Properties predicted by machine learning for known or invented materials

Compound  Method  Remark  Result
amorphous Ge15Sb19S66  ML-r2SCAN+D3  a learned potential made the glass  predicted band gap (tail states excluded) 2.2 eV
amorphous As30Se70  ML-HSE06  a learned potential made the glass  predicted band gap (tail states excluded) 2.2 eV
glassy GaGeSiTeS (atomic ratio Ga:Ge:Si:Te:S = 5:22:14:27:32)  ML-r2SCAN+D3  a learned potential made the glass  predicted band gap (tail states excluded) 1.5 eV
glassy Al–La–Si–O–N (16.8 at.% Al, 12.5 at.% La, 9.8 at.% Si, 56.1 at.% O and 4.9 at.% N)  ML-r2SCAN  a learned potential made the glass  predicted gap with tail states 3.7 eV
glassy Ta–La–Si–O (17.2 at.% Ta, 12.4 at.% La, 2.9 at.% Si and 67.5 at.% O)  ML-HSE06  a learned potential made the glass  predicted gap with tail states 5.0 eV
glassy Si–Ta–Sr–Y–O–N (21.7 at.% Si, 8.9 at.% Ta, 2.8 at.% Sr, 2.1 at.% Y, 50.3 at.% O and 14.2 at.% N)  ML-HSE06  a learned potential made the glass  predicted gap with tail states 3.8 eV
amorphous Pt85Ti11La4 oxide  ML-r2SCAN  a learned potential made the glass  predicted gap with tail states 2.4 eV
glassy Si–Al–Ti–O (24.6 at.% Si, 8 at.% Al, 2.1 at.% Ti and 65.3 at.% O)  ML-HSE06  a learned potential made the glass  predicted gap with tail states 4.8 eV
amorphous Ge13Ga6Te34Se47  ML-r2SCAN+D3  a learned potential made the glass  predicted band gap (tail states excluded) 1.2 eV
amorphous Ga87Sc13 oxynitride with 22% N  ML-HSE06  a learned potential made the glass  predicted gap with tail states 3.4 eV
glassy GeSiAsSeS (atomic ratio Ge:Si:As:Se:S = 15:20:16:24:25)  ML-HSE06  a learned potential made the glass  predicted band gap (tail states excluded) 2.4 eV
amorphous Si45Y31Al24 oxide  ML-r2SCAN  a learned potential made the glass  predicted gap with tail states 4.6 eV
glassy SiAsSeS (atomic ratio Si:As:Se:S = 20:10:64:6)  ML-r2SCAN+D3  a learned potential made the glass  predicted band gap (tail states excluded) 2.1 eV
amorphous Mg57Ge43 oxide  ML-r2SCAN  a learned potential made the glass  predicted gap with tail states 3.5 eV
amorphous Al50Mg20S18Ti12 oxide  ML-r2SCAN  a learned potential made the glass  predicted gap with tail states 3.2 eV
glassy Si–Ta–Mg–O–N (19.7 at.% Si, 12.9 at.% Ta, 3.2 at.% Mg, 43 at.% O and 21.2 at.% N)  ML-r2SCAN  a learned potential made the glass  predicted gap with tail states 2.5 eV
glassy Al–Ge–O–N (21 at.% Al, 19.3 at.% Ge, 38.8 at.% O and 20.9 at.% N)  ML-HSE06  a learned potential made the glass  predicted gap with tail states 3.7 eV
glassy GeSiTeS (atomic ratio Ge:Si:Te:S = 43:8:16:33)  ML-r2SCAN+D3  a learned potential made the glass  predicted band gap (tail states excluded) 1.4 eV
glassy Si–Al–Ti–O (23.2 at.% Si, 8 at.% Al, 3.5 at.% Ti and 65.3 at.% O)  ML-r2SCAN  a learned potential made the glass  predicted gap with tail states 3.3 eV
glassy GaGeTeSe (atomic ratio Ga:Ge:Te:Se = 9:21:29:41)  ML-r2SCAN+D3  a learned potential made the glass  predicted band gap (tail states excluded) 1.2 eV
glassy Si–Ti–O–N (29.4 at.% Si, 5.2 at.% Ti, 58.3 at.% O and 7.2 at.% N)  ML-HSE06  a learned potential made the glass  predicted gap with tail states 3.7 eV
glassy Si–La–Ta–O (22.7 at.% Si, 10.8 at.% La, 1.4 at.% Ta and 65.1 at.% O)  ML-HSE06  a learned potential made the glass  predicted gap with tail states 5.7 eV
amorphous Al51Si36Ta13 oxide  ML-HSE06  a learned potential made the glass  predicted gap with tail states 5.2 eV
amorphous Si64Sr23Ti13 oxynitride with 7% N  ML-HSE06  a learned potential made the glass  predicted gap with tail states 4.0 eV